Machine-learning estimates, not calculations

According to ML-predicted HSE06, the I_O-La_Hf pair in polar orthorhombic HfO2 (remark: shallow levels aren't counted) has a transition level above valence band (0/-2) of 5.16 eV.
At the estimated HSE06 level, Te on O's site next to a vacancy of Si in alpha-quartz SiO2 (space group P3221) (remark: shallow levels aren't counted) shows a location of ε(0/-1) above the valence band edge of 5.14 eV.
At the ML-predicted HSE06 level, a complex of a Ge atom occupying a Si site and Mg in place of one Si atom in Si-I (remark: shallow levels aren't counted) shows a E(+1/0) − E_VBM of 0.08 eV.
According to ML-HSE06, P on O's site next to interstitial H in wurtzite ZnO (space group P63mc) (remark: shallow levels aren't counted) has a ε(+2/+1) − E_V of 0.45 eV.
At the ML-predicted HSE06 level, Cl at a Si site paired with a Mn interstitial in 4H-SiC (remark: shallow levels aren't counted) shows a location of ε(+4/+3) above the valence band edge of 0.14 eV.
According to ML-estimated HSE06, a single N atom replacing O paired with a single K atom replacing In at nearest-neighbour distance in InGaZnO4 (space group P2/m) (an ordered alloy) (remark: shallow levels aren't counted) has a ε(+4/+3) referenced to the valence band edge of 0.26 eV.
At the estimated HSE06 level, a single Si atom replacing Ga paired with a single Se atom replacing O at nearest-neighbour distance in β-Ga2O3 (remark: shallow levels aren't counted) shows a E(+5/+3) − E_VBM of 0.5 eV.
According to ML-predicted HSE06, a complex of F at a N site and a Ga interstitial in wurtzite GaN (space group P63mc) (remark: shallow levels aren't counted) has a position of the 0/-1 level above the VBM of 3.1 eV.
According to ML-HSE06, the B_Zn-Ge_Zn pair in sphalerite (ZnS) (remark: shallow levels aren't counted) has a ε(+1/-1) referenced to the valence band edge of 3.19 eV.
According to ML-estimated HSE06, a complex of La replacing a Ti atom and a La_Ti substitution in anatase TiO2 (remark: shallow levels aren't counted) has a transition level above valence band (0/-2) of 1.22 eV.
According to ML-HSE06, Au on C's site next to interstitial F in diamond (remark: shallow levels aren't counted) has a location of ε(-2/-3) above the valence band edge of 4.91 eV.
At the estimated HSE06 level, a missing Mo atom next to a Fe interstitial in bulk 2H-MoS2 (remark: shallow levels aren't counted) shows a 0/-1 ionization level above the VBM of 0.53 eV.
According to ML-estimated HSE06, a complex of selenium replacing a nitrogen atom and strontium replacing an aluminum atom in wurtzite AlN (space group P63mc) (remark: shallow levels aren't counted) has a transition level for +3/+2 relative to the VBM of 0.12 eV.
At the ML-HSE06 level, the 1NN complex of As substituting for N with the La-on-Si substitution in β-Si3N4 (remark: shallow levels aren't counted) shows a +3/+1 thermodynamic level (from VBM) of 0.77 eV.
According to estimated HSE06, Re occupying one Sn site adjacent to the Co_i defect in rutile SnO2 (remark: shallow levels aren't counted) has a transition level above valence band (+2/+1) of 2.6 eV.
At the estimated HSE06 level, a single Hf vacancy next to Be occupying one Zr site in HfZrO4 (space group Pc) (an ordered alloy) (remark: shallow levels aren't counted) shows a thermodynamic charge transition level (-2/-3) from the valence band of 2.03 eV.
At the estimated HSE06 level, substitutional Ga on the Ge site immediately neighbouring substitutional W on the Ge site in diamond-cubic Ge (space group Fd-3m) (remark: shallow levels aren't counted) shows a ε(+1/0) above the valence band maximum of 0.67 eV.
According to estimated HSE06, La substituting for Al next to the Sr_Al substitutional defect in corundum (Al2O3) (remark: shallow levels aren't counted) has a ε(+3/+2) referenced to the valence band edge of 0.1 eV.
At the surrogate HSE06 level, the P_In substitutional defect immediately neighbouring B on the In sublattice in zinc-blende InP (remark: shallow levels aren't counted) shows a location of ε(+1/0) above the valence band edge of 0.98 eV.
At the surrogate HSE06 level, the Ni_Ca-N_i complex in fluorite CaF2 (remark: shallow levels aren't counted) shows a thermodynamic 0/-1 level above the valence band of 4.22 eV.
According to ML-predicted HSE06, Cl on the O site next to Sn on the Y site in bixbyite Y2O3 (remark: shallow levels aren't counted) has a E(-1/-2) − E_VBM of 5.04 eV.
According to estimated HSE06, C at a site normally held by O directly beside substitutional P on the O site in litharge-type SnO (remark: shallow levels aren't counted) has a transition level above valence band (+5/+4) of 0.03 eV.
According to estimated HSE06, a complex of the B_Zr substitutional defect and Ca substituting for Si at nearest-neighbour separation in zircon (ZrSiO4) (remark: shallow levels aren't counted) has a +2/+1 level, VBM-referenced of 0.35 eV.
According to ML-estimated HSE06, the first-neighbour pair formed by one N atom in place of a host O atom and S at a site normally held by O in alpha-quartz GeO2 (space group P3121) (remark: shallow levels aren't counted) has a ε(+2/+1) − E_V of 1.32 eV.
According to surrogate HSE06, the nearest-neighbour configuration of the Mn_i defect and the Ge-on-Ga substitution in zinc-blende GaSb (remark: shallow levels aren't counted) has a ε(+1/0) referenced to the valence band edge of 0.66 eV.
According to ML-predicted HSE06, one N atom in an interstitial position as a nearest neighbour of F at an interstitial site in tungstenite (WS2) (space group P63/mmc) (remark: shallow levels aren't counted) has a -1/-2 charge-state transition energy above the VBM of 1.36 eV.
According to ML-estimated HSE06, a complex of an extra, interstitial Cl atom and a F interstitial in zinc-blende AlAs (remark: shallow levels aren't counted) has an energy of the 0/-2 transition above the valence band top of 1.69 eV.
According to surrogate HSE06, a complex of Mn in place of one B atom and a F_i interstitial in h-BN (space group P63/mmc) (remark: shallow levels aren't counted) has a transition level above valence band (-1/-2) of 4.6 eV.
At the ML-predicted HSE06 level, a single Ni interstitial immediately neighbouring H at an interstitial site in rhombohedral LaAlO3 (remark: shallow levels aren't counted) shows a E(+5/+4) − E_VBM of 0.41 eV.
According to surrogate HSE06, the nearest-neighbour pair of the Co interstitial and the Ca_Zr substitutional defect in monoclinic ZrO2 (remark: shallow levels aren't counted) has a thermodynamic charge transition level (-1/-2) from the valence band of 4.35 eV.
At the estimated HSE06 level, the Cd_B-Mg_B pair in cubic BAs (space group F-43m) (remark: shallow levels aren't counted) shows a position of the 0/-1 level above the VBM of 0.47 eV.
At the ML-HSE06 level, Ca on Mg's site next to Zr on Mg's site in rock-salt MgO (remark: shallow levels aren't counted) shows a +2/+1 ionization level above the VBM of 4.68 eV.